Approximate values from a learned model for known or invented materials (not simulated directly)

Crystal, Functional, Remark, Result
CaSnO3/LaScO3 on BiIn0.75Lu0.25O3(001), an ML model of a dielectric-dependent hybrid + spin-orbit coupling, this method failed a lab check, CBM of LaScO3 relative to CaSnO3 2.34 eV
"La0.5Bi0.5Ga0.5In0.5O3/AgTa0.25Nb0.75O3 heterojunction, strained to SrTiO3 (001)", an ML model of a dielectric-dependent hybrid + spin-orbit coupling, this method failed a lab check, CBM of AgTa0.25Nb0.75O3 relative to La0.5Bi0.5Ga0.5In0.5O3 -1.58 eV
"SrSn0.5Ge0.5O3/CaSnO3 heterojunction, strained to SrZrO3 (001)", an ML model of a dielectric-dependent hybrid + spin-orbit coupling, this method failed a lab check, CBM of CaSnO3 relative to SrSn0.5Ge0.5O3 0.96 eV
"YAl0.25In0.75O3/KTa0.5Nb0.5O3 heterojunction, strained to Ba0.5Sr0.5TiO3 (001)", an ML model of a dielectric-dependent hybrid + spin-orbit coupling, this method failed a lab check, CBM of KTa0.5Nb0.5O3 relative to YAl0.25In0.75O3 -2.06 eV